| formula | space group | functional | effective mass of holes [m_0] |
|---|---|---|---|
| orthorhombic InScO3 | Pnma, orthorhombic | ML-r2SCAN | 1.92 |
| triclinic AgTi4P6S24 | P-1, triclinic | ML-r2SCAN | 5.4 |
| monoclinic PaTl2I2Br4 | C2/m, monoclinic | ML-r2SCAN+rVV10 | 31.0 |
| monoclinic Ge2H3CsN4O4 | P21/c, monoclinic | ML-r2SCAN+rVV10 | 12.8 |